# Predictions of a model fitted to DFT for possibly hypothetical materials

Crystal & Symmetry & Case & Method & Ionization potential [eV] \\
\hline
(10-14) SrZn(CO3)2 surface & R-3 & from the bulk band edges & ML-r²SCAN & 6.48 \\
AlAs3O9 & P21/c & (011) surface, from the bulk band edges & ML-r²SCAN & 8.86 \\
(101) LaTa3N6 surface & P2_1/m & from the bulk band edges & ML-r²SCAN & 5.37 \\
SrCaMgAsP & Cmc21 & (100) surface, from the bulk band edges & ML-r2SCAN+rVV10 & 4.01 \\
(001) Zr3H7C4NO6 surface & P2_1/m & from the bulk band edges & ML-r²SCAN & 5.93 \\
NaYMg30O32 & P4/mmm & (110) surface, from the bulk band edges & ML-HSE06 & 5.76 \\
(100) FeB6H2O4N2·2H2O surface & P-1 & from the bulk band edges & ML-r2SCAN+rVV10 & 4.25 \\
Ti(PO4)F & C2/c & (111) surface, from the bulk band edges & ML-HSE06 & 10.61 \\
(102) GdBi2O4Cl surface & P4/mmm & from the bulk band edges & ML-r²SCAN & 5.94 \\
(110) Rb2CS3 surface & C2/c & from the bulk band edges & ML-HSE06 & 4.94 \\
Ca3MgGe2S8 & P21/m & (010) surface, from the bulk band edges & ML-HSE06 & 6.55 \\
(20-21) LaSF surface & P-6m2 & from the bulk band edges & ML-HSE06 & 5.81 \\
(011) K2VAs2 surface & Ibam & from the bulk band edges & ML-HSE06 & 2.69 \\
(111) InTaO4 surface & P2_1/c & from the bulk band edges & ML-HSE06 & 8.44 \\
(112) Cs8TiCr3Co4S16 surface & P-4m2 & from the bulk band edges & ML-r²SCAN & 3.86 \\
(010) LiPaCl6 surface & Pc & from the bulk band edges & ML-r2SCAN+rVV10 & 8.29 \\